the RuAg/a-SiO₂ interface was studied in ML-r2SCAN (remark: a learned potential made the glass; this method failed a lab check), where its Φm,eff equals 3.96 eV.

ZnCuAu₂ [P4/mmm] was studied in ML-r2SCAN, where its estimated band-gap energy equals 0.00 eV.

amorphous Si76B18Ba6 oxide was studied in ML-r2SCAN with HSE06's shift (remark: a learned potential made the glass; this method failed a lab check), where its estimated Tauc band gap equals 7.23 eV.

the Ga₂O₃(011̄2) (corundum structure)–Cu(001) interface was studied in ML-r2SCAN+rVV10 (remark: this method failed a lab check), where its ideal work of separation (W_sep) equals 1.52 J/m².